At the ML-HSE06 hybrid DFT level, CSn (F4̄3m) shows a predicted band gap of 1.13 eV.

According to ML-r2SCAN+rVV10, a KTbS₂ (101̄4) [R3̄m]/SrSe (100) [Fm3̄m] stack (remark: this method failed a lab check) has a work of separation of 0.65 J/m².

At the ML-r2SCAN meta-GGA level, amorphous Si₅₁C₂₂H₂₇ (density 2.322 g/cm³) (remark: a learned potential made the glass) shows a static dielectric constant of 12.2.

At the ML-HSE06 hybrid DFT level, Zr on Y's site in Y2SiO5 (P21/c) (remark: further charges may be stable) shows a transition level above valence band (+1/0) of 5.29 eV.